At the ML-r2SCAN level, CeCu4Ga [Cmmm] shows a bulk modulus of 108 GPa.